Formula & Space group & Theory & Electronic dielectric constant \\
\hline
AgMnP$_{2}$O$_{7}$ & #1 & ML-HSE & 3.47 \\